At the ML-r²SCAN+rVV10 with HSE06 band edges level, P2/c ScTaO4 (110) grown on Pm-3m SrTiO3 (100) shows a valence band offset ΔE_v (positive if lower in the substrate) of -0.73 eV.
At the ML-r²SCAN+rVV10 with HSE06 band edges level, Pnnm RuSb2 (010) grown on Fm-3m Na2Se (111) shows a valence band offset ΔE_v (positive if lower in the substrate) of 0.23 eV.
At the ML-r²SCAN+rVV10 with HSE06 band edges level, Cm ScAl3N4 (010) [wurtzite (11-20)] grown on Pnma GdGaO3 (110) (remark: 4f levels left out) shows a valence band offset ΔE_v (positive if lower in the substrate) of 1.67 eV.
At the ML-r²SCAN+rVV10 with HSE06 band edges level, P-4m2 AlInP2 (100) [zincblende (110)] grown on Pnma Sb2S3 (100) shows a valence band offset ΔE_v (positive if lower in the substrate) of 0.46 eV.